* (110)-oriented PmPd₂In surface (No. 225): ML-r2SCAN meta-GGA surface energy σ 1.0 J m-2